Machine-learning estimates, not calculations

[ML-HSE06] wurtzite AlN, complex of P replacing an Al atom and an extra, interstitial C atom: defect-pair binding energy for P_Al(+2) + C_i(0) → P_Al–C_i(+2) = 1.07 eV
[ML-HSE06] SiGe, ordered as zinc blende (the real alloy is random), P on Ge's site next to Se on Si's site: charge-conserving binding energy for P_Ge(+1) + Se_Si(0) → P_Ge–Se_Si(+1) = 0.69 eV